Q: What does ML-HSEsol give for BeCd16Zn7Se16S8 (Pm)?
A: The estimated band gap is 1.90 eV.

Task: estimate the ML model of a dielectric-dependent hybrid+SOC result for the Ba₀.₅Sr₀.₅HfO₃–strontium zirconate heterointerface grown on K₀.₅Ag₀.₅NbO₃(001) (remark: this method failed a lab check).
Answer: electron barrier from Ba₀.₅Sr₀.₅HfO₃ into SrZrO₃ -0.09 eV